Machine-learning estimates, not calculations

cubic BN, complex of substitutional Fe on the B sublattice and Si substituting for B by surrogate HSE06 → pair binding energy at total charge -1 1.09 eV
Hf0.5Zr0.5O2 in hafnia's polar orthorhombic form, with Hf and Zr in alternate (001) planes, complex of P substituting for Zr and a N atom at an interstitial site by ML-estimated HSE06 → binding energy (attraction positive) for P_Zr(+1) + N_i(-1) → P_Zr–N_i(0) 1.33 eV
zinc-blende AlAs, Ga substituting for As and the Ga_As substitutional defect on neighbouring sites by estimated HSE06 → defect-pair binding energy for Ga_As(-2) + Ga_As(-1) → Ga_As–Ga_As(-3) -0.45 eV
m-HfO2, zirconium at a hafnium site next to an iron interstitial by surrogate HSE06 → energy released by the reaction Zr_Hf(0) + Fe_i(-2) → Zr_Hf–Fe_i(-2) 0.28 eV
alpha-GaN, Si_Ga substitutional defect with an interstitial C atom as its nearest neighbour by ML-estimated HSE06 → binding energy of the +2 complex -0.35 eV
4H-SiC, As_C-Y_Si complex by surrogate HSE06 → binding energy of the 0 complex 0.44 eV
C-type Sc2O3, In on Sc's site next to interstitial N by ML-estimated HSE06 → binding energy associated with In_Sc(0) + N_i(+2) → In_Sc–N_i(+2) 0.18 eV
monoclinic ZrO2, P_O-N_i pair by ML-predicted HSE06 → stabilization energy of the pair in P_O(+2) + N_i(0) → P_O–N_i(+2) 3.03 eV
zinc-blende ZnSe (F-43m), In_Zn substitutional defect immediately neighbouring Si on the Zn sublattice by ML-HSE06 → binding energy (Fermi level at mid-gap) -0.61 eV
C (Fd-3m), Zr substituting for C and O at a site normally held by C side by side by ML-predicted HSE06 → neutral complex dissociation energy 3.79 eV
wurtzite ZnO, La_Zn-S_O complex by estimated HSE06 → fixed-charge binding energy for La_Zn(+1) + S_O(0) → La_Zn–S_O(+1) -0.16 eV
bixbyite In2O3, Mn_In substitution paired with a Mo_In substitution by estimated HSE06 → binding energy of the pair in charge state +2 0.23 eV
tetragonal SrTiO3 (I4/mcm), substitutional Al on the Ti site adjacent to one F atom in an interstitial position by surrogate HSE06 → equilibrium binding energy at the host's own trapped hole's level 0.64 eV
diamond-cubic Ge (Fd-3m), Cl on Ge's site next to Ga on Ge's site by surrogate HSE06 → association energy for Cl_Ge(+3) + Ga_Ge(-1) → Cl_Ge–Ga_Ge(+2) 1.39 eV
diamond cubic Si (Fd-3m), 1NN complex of one C atom in an interstitial position with an interstitial Mn atom by ML-HSE06 → binding energy (positive if they attract) (between neutral defects) 2.25 eV
wurtzite AlN, Fe substituting for Al and substitutional Lu on the Al site on neighbouring sites by ML-HSE06 → association energy for Fe_Al(+1) + Lu_Al(0) → Fe_Al–Lu_Al(+1) 0.19 eV
ZB GaAs, 1NN complex of C on the As sublattice with Zr occupying one Ga site by ML-HSE06 → binding energy with the Fermi level at mid-gap 0.49 eV
α-Al2O3, nearest-neighbour pair of an interstitial N atom and Li occupying one Al site by ML-HSE06 → binding energy (positive if they attract) (Li_Al(0) + N_i(+2) → Li_Al–N_i(+2)) 2.34 eV
beta-Ga2O3 (C2/m), N_O-P_Ga complex by surrogate HSE06 → energy released by the reaction N_O(+4) + P_Ga(+2) → N_O–P_Ga(+6) -1.81 eV
zinc-blende InP, complex of Te at a site normally held by P and Sc on the In sublattice at nearest-neighbour separation by ML-HSE06 → binding energy with the Fermi level at the valence band's top 0.08 eV
zinc-blende GaP, lithium atom at an interstitial site beside substitutional magnesium on the gallium sublattice by ML-predicted HSE06 → energy released by the reaction Mg_Ga(-1) + Li_i(+1) → Mg_Ga–Li_i(0) 0.47 eV
orthorhombic Si2N2O, interstitial Li next to interstitial Mn by ML-HSE06 → complex binding energy for total charge 0 1.79 eV
InGaZnO4 (P2/m), nearest-neighbor pair of a N_O substitution and As substituting for In, an ordered alloy by ML-predicted HSE06 → defect-pair binding energy for As_In(+2) + N_O(0) → As_In–N_O(+2) 0.22 eV
α-quartz SiO2, complex of the C-on-Si substitution and I at a site normally held by O at nearest-neighbour separation by ML-estimated HSE06 → binding energy for C_Si(+1) + I_O(+1) → C_Si–I_O(+2) 1.43 eV
cubic CaF2, O-on-F substitution as a nearest neighbour of substitutional Si on the Ca site by estimated HSE06 → fixed-charge binding energy for O_F(0) + Si_Ca(+2) → O_F–Si_Ca(+2) 0.8 eV
β-Si3N4, Sr replacing a Si atom beside O substituting for N by ML-predicted HSE06 → fixed-charge binding energy (q = 0) 2.38 eV
hexagonal La2O3 (P-3m1), As on O's site next to Mg on La's site by surrogate HSE06 → energy released by the reaction As_O(+5) + Mg_La(-1) → As_O–Mg_La(+4) 2.51 eV
zinc-blende ZnTe, chlorine atom at an interstitial site beside boron at a zinc site by ML-HSE06 → energy gain upon B_Zn(+1) + Cl_i(+1) → B_Zn–Cl_i(+2) 0.11 eV